Learned estimates of DFT results.

Q: What does ML-r2SCAN meta-GGA give for the GaN (000-1)/GdSi interface?
A: The γ_int is 0.41 J/m2.

Q: What does an ML model of a learned potential give for amorphous Sb47Si17S36?
A: The mass density is 4.00 g cm⁻³.

Q: What does ML-r2SCAN+D4 give for triclinic Mg4Y3 intermetallic (No. 2)?
A: The bulk modulus B is 40.1 GPa.

Q: What does ML-r2SCAN meta-GGA give for the (102) surface plane of tetragonal SrLiTe2 (strontium lithium telluride) (No. 129)?
A: The surface formation energy is 0.34 J/m2.

Task: estimate the ML-r2SCAN with HSE06 band edges result for Mg on Ga's site in Ga2Se3 (Cc) (in the growth that favours it most) (remark: further charges may be stable).
Answer: defect formation energy at mid-gap 0.34 eV

Q: What does ML-r2SCAN+rVV10 give for amorphous Si0.93Fe0.07 (mass density 2.580 g cm⁻³) (remark: a learned potential made the glass)?
A: The energy of formation is 0.23 eV atom⁻¹.

Q: What does ML-r2SCAN+rVV10 give for Pt3Sn (111) in contact with V-terminated SrVO3 (001) (cubic perovskite structure) (remark: this method failed a lab check)?
A: The W_sep is 1.18 J/m2.

Task: estimate the ML-HSE06 hybrid DFT result for a molybdenum-on-vanadium substitution in trigonal SrV2SiO8 (No. 147) (remark: further charges may be stable).
Answer: (0/1-) charge transition level above the VBM 4.66 eV

Task: estimate the ML-r2SCAN+rVV10 with HSE06 band edges result for wurtz-stannite Cu2ZnSiS4 (010) grown on orthorhombic LaGaO3 (110).
Answer: VBM of the film relative to the substrate 2.35 eV

Q: What does ML-r2SCAN meta-GGA give for monoclinic CsLi4NbO5 (cesium lithium niobium oxide) (No. 4)?
A: The mh* is 5.5 m_0.

Task: estimate the ML-r2SCANh result for orthorhombic Ti7ReO16 (titanium rhenium oxide) (No. 71).
Answer: ΔHf -3.10 eV atom⁻¹

Q: What does an ML model of a dielectric-dependent hybrid+SOC give for the junction between β-Ga2O3 and β-Lu1.5Ga0.5O3 (substrate: β-Al0.5Ga1.5O3(001)) (remark: this method failed a lab check)?
A: The VBM of the first layer relative to the second layer is -0.65 eV.

Q: What does ML-r2SCAN+rVV10 give for amorphous Si0.76Zn0.24Ox (remark: a learned potential made the glass)?
A: The mass density is 2.71 g cm⁻³.

Q: What does ML-r2SCAN with HSE06 band edges give for the AlGaN2 (000-1)/TaIr interface (remark: this method failed a lab check)?
A: The n-type Schottky barrier is 1.67 eV.

Task: estimate the ML-r2SCAN meta-GGA result for rhombohedral BaCu2Al intermetallic (No. 166).
Answer: shear modulus μ 22.5 GPa

Q: What does ML-r2SCAN meta-GGA give for triclinic Mg8Ni3Mn2O13 (magnesium nickel manganese oxide) (No. 1) (at 300 K)?
A: The lattice thermal conductivity without isotope scattering is 15.0 W/mK.

Task: estimate the ML-r2SCAN+rVV10 result for double-layer PrHBr2 (remark: this method failed a lab check).
Answer: work of separation W_sep 0.211 J/m2

Q: What does ML-r2SCAN meta-GGA give for monoclinic cesium fluorosulfate (No. 14)?
A: The mh* is 28.8 m_0.

Task: estimate the ML-r2SCAN meta-GGA result for K4Be3Si5P10 (I-42d) (at 300 K).
Answer: lattice thermal conductivity without isotope scattering 1.77 W/mK

Q: What does ML-r2SCAN with HSE06's shift give for amorphous Si50B39P11 oxide (remark: a learned potential made the glass; this method failed a lab check)?
A: The predicted E_Tauc is 8.01 eV.

Q: What does ML-r2SCAN+rVV10 give for amorphous Sr oxynitride with 13% N (remark: a learned potential made the glass)?
A: The Young's modulus is 48.3 GPa.

Q: What does ML-r2SCAN+rVV10 give for monoclinic Pd5IrS12 (palladium iridium sulfide) (No. 12)?
A: The predicted bandgap is 0.00 eV.

Q: What does ML-r2SCAN meta-GGA give for LiAlSi2O6 (C2/c) (remark: without LO-TO splitting)?
A: The highest Γ-point phonon frequency is 1097 cm⁻¹.

Q: What does ML-r2SCAN meta-GGA give for tetragonal Mg7Zr8Ti7S7N9O (No. 99)?
A: The shear modulus μ is 101 GPa.